Predictions of a model fitted to DFT.

Q: What does ML-r²SCANh give for MgHgS2 in Pmn21?
A: The optical dielectric constant is 5.3.

Q: What does ML-DFT-r2SCAN give for Ca3 Cl4 Li2 O7 V2 in C2/m?
A: The optical dielectric constant is 3.1.

Task: estimate the ML-DFT-HSE06 result for Mg2HgZnSe4 in Cmcm.
Answer: optical dielectric constant 6.3

Q: What does ML-r²SCAN+U and HSE06 give for K1 O8 Se2 V1 in R-3?
A: The optical dielectric constant is 3.0.